RaZn(TiO3)2 [R-3] / ML-r²SCANh (remark: without LO-TO splitting) / highest optical phonon frequency at Γ: 729 cm⁻¹
Cr4Ni2C [Fd-3m] / ML-DFT (r2SCAN) (remark: without LO-TO splitting) / highest optical phonon frequency at Γ: 664 cm⁻¹
Ca2Cr2O3 [C2/m] / ML-DFT (r2SCAN) (remark: without LO-TO splitting) / highest optical phonon frequency at Γ: 625 cm⁻¹
Y2ZrO5 [I4_1/amd] / ML-r²SCANh (remark: without LO-TO splitting) / highest optical phonon frequency at Γ: 734 cm⁻¹
Ra3Ca2Ge4 [P2_1] / ML-DFT (r2SCAN) (remark: without LO-TO splitting) / highest optical phonon frequency at Γ: 218 cm⁻¹
BaAl2N2 [P2_1/c] / ML-r²SCAN+rVV10 (remark: without LO-TO splitting) / highest optical phonon frequency at Γ: 736 cm⁻¹
Sn3B4O9 [P2_1/c] / ML-DFT (r2SCAN) (remark: without LO-TO splitting) / highest optical phonon frequency at Γ: 1445 cm⁻¹
PdIn2Ga3 [P6_3/mmc] / ML-DFT (r2SCAN) (remark: without LO-TO splitting) / highest optical phonon frequency at Γ: 210 cm⁻¹
BaAg2O4 [I41/a] / ML-DFT (r2SCAN) (remark: without LO-TO splitting) / highest optical phonon frequency at Γ: 596 cm⁻¹
PbY2F8 [C2/m] / ML-r²SCAN+rVV10 (remark: without LO-TO splitting) / highest optical phonon frequency at Γ: 456 cm⁻¹
LiMo2O5 [I4/m] / ML-DFT (r2SCAN) (remark: without LO-TO splitting) / highest optical phonon frequency at Γ: 806 cm⁻¹
Cd3Ti2SnN6 [C2/m] / ML-DFT (r2SCAN) (remark: without LO-TO splitting) / highest optical phonon frequency at Γ: 632 cm⁻¹
NdCuO3 [Imma] / ML-r²SCAN+U+rVV10 (remark: without LO-TO splitting) / highest optical phonon frequency at Γ: 630 cm⁻¹
Cu2MnHfS4 [P2_1] / ML-DFT (r2SCAN) (remark: without LO-TO splitting) / highest optical phonon frequency at Γ: 362 cm⁻¹
ordered In0.5Al0.5Cl2 [C2/c] / ML-r²SCANh (remark: without LO-TO splitting) / highest optical phonon frequency at Γ: 497 cm⁻¹
MgNi3SO3 [R-3c] / ML-DFT (r2SCAN) (remark: without LO-TO splitting) / highest optical phonon frequency at Γ: 595 cm⁻¹